These calculated values have been blurred a little, so none is exact.

With the approximate PBE0 functional, the acceptor ionization energy (0/−1) for an Y–Sr defect pair (Y(Zr)–Sr(Zr)) in baddeleyite (zirconium dioxide) (remark: the host may rearrange around Sr_Zr–Y_Zr(0); the host may rearrange around Sr_Zr–Y_Zr(-1)) works out to 0.74 eV.
Approximate hybrid DFT (HSE06) | Sr on La's site next to Zr on La's site in hexagonal La2O3 (P-3m1) (remark: the host may rearrange around Sr_La–Zr_La(-1)) | acceptor ionization energy (0/−1) | 4.80 eV
For a vacancy–Cl defect pair (V(C)–Cl(C)) in 4H-silicon carbide (remark: Cl_C–v_C(+1) has rearranged away from the named sites), approximate DFT (r2SCAN) gives the ε(+2/+1) − Ev as 1.2 eV.
For C on O's site next to interstitial Li in beta-Ga2O3 (C2/m) (remark: C_O–Li_i(+5) may not be converged; the host may rearrange around C_O–Li_i(+4); the host may rearrange around C_O–Li_i(+5)), the ε(+5/+4) − Ev expected from approximate PBE0 is about 2.22 eV.
With the approximate DFT (r2SCAN) functional, the ε(+1/0) − Ev for a Sn–N defect pair (Sn(In)–N(O)) in bixbyite indium(III) oxide works out to 0.34 eV.
For a C–Ge defect pair (C(i)–Ge(Si)) in 4H-silicon carbide, the approximate DFT (r2SCAN) acceptor ionization energy (0/−1) is about 1.83 eV.
At the approximate PBE0 level, the ε(−2/−3) − Ev for a vacancy–vacancy defect pair (V(Y)–V(O)) in cubic yttria (Ia-3) is 5.43 eV.
[approximate hybrid DFT (HSE06)] The acceptor ionization energy (0/−1) for N on O's site next to a vacancy of O in alpha-Al2O3 (R-3c) is 4.7 eV.
For Ca on Hf's site next to Ca on Hf's site in monoclinic HfO2 (P21/c) (remark: the host may rearrange around Ca_Hf–Ca_Hf(-1); the host may rearrange around Ca_Hf–Ca_Hf(-2)), we find the approximate hybrid DFT (HSE06) ε(−1/−2) − Ev to be about 1.16 eV.
In this work, the ε(+3/+2) − Ev for S on C's site next to vanadium (V, which isn't a vacancy) on Si's site in 4H-SiC (P63mc) at the approximate hybrid DFT (HSE06) level is -0.2 eV.
For a system consisting of a substitutional Zr impurity at the Hf site (Zr(Hf)) in m-hafnia, the approximate hybrid DFT (HSE06) acceptor ionization energy (0/−1) is about 5.5 eV.
What does approximate hybrid DFT (HSE06) give for the ε(−2/−4) − Ev of an O–Si defect pair (O(i)–Si(Hf)) in HZO (Pc, an ordered alloy) (remark: some electrons of Si_Hf–O_i(-4) may be the host's own; Si_Hf–O_i(-4) may not be converged)? 5.6 eV.
In this work, the ε(+2/+1) − Ev for Al on Si's site next to interstitial Si in diamond cubic Si (Fd-3m) (remark: Al_Si–Si_i(+2) has rearranged away from the named sites; Al_Si–Si_i(+1) has rearranged away from the named sites) at the approximate DFT (r2SCAN) level is about -0.2 eV.
The ε(+2/+1) − Ev that approximate DFT (r2SCAN) assigns to a N–Sb defect pair (N(i)–Sb(Si)) in silicon-I is about 0.13 eV.
This section concerns a Ca–C defect pair (Ca(Zr)–C(O)) in monoclinic zirconium dioxide (P2_1/c), whose ε(−1/−2) − Ev in approximate DFT (r2SCAN) is about 3.19 eV.
[approximate DFT (r2SCAN)] The acceptor ionization energy (0/−1) for a Zn–Se defect pair (Zn(Si)–Se(Si)) in diamond cubic silicon (Fd-3m) (remark: at or just beyond a band edge in HSE06) is about 0.77 eV.
